ML-r2SCAN+rVV10 predicts that the (001) face of Ag<sub>2</sub>AsSnTe<sub>4</sub> (P2/m, No. 10) has a surface formation energy of 0.49 J/m^2.
an ML model of the study of a defect (r2SCAN+rVV10, against HSE06's band edges) gives As on Cl's site in Tl6Cd3TeBr8Cl2 (Pna21) (remark: further charges may be stable) a mid-gap defect formation energy in the most favourable chemical-potential limit of 1.22 eV.
ML-DFT (r2SCAN) predicts that Al<sub>2</sub>GeO<sub>5</sub> (Pm, No. 6) (remark: without LO-TO splitting) has a top zone-centre optical mode of 936 cm⁻¹.
ML-DFT (r2SCAN) gives Al<sub>5</sub>Nd<sub>3</sub>O<sub>14</sub>Si (P3, No. 143) a static relative permittivity of 17.0.
ML-hybrid DFT (HSE06) gives CdGe<sub>3</sub>In<sub>2</sub>S<sub>9</sub> (I-4, No. 82) a clamped-ion dielectric permittivity ε(∞) of 5.55.
ML-r2SCAN with HSE06 band edges predicts that a silicon antisite on the titanium site (Si<sub>Ti</sub>) in titanium orthosilicate (TiSiO<sub>4</sub>) (I4<sub>1</sub>/amd, No. 141) (remark: further charges may be stable) has a donor level (1+/0) above E<sub>v</sub> of 0.97 eV.
ML-DFT (r2SCAN) gives Rh and Ba on each other's sites in Ba<sub>3</sub>Ga<sub>3</sub>Lu<sub>5</sub>Rh (Cmcm, No. 63) (charge: 0) a formation energy of a pair of neighbouring anti-site defects of 3.01 eV.
ML-r2SCAN+U predicts that La<sub>2</sub>NiO<sub>6</sub>Sn (C2/m, No. 12) has a m<sub>h</sub>* of 1.42 mₑ.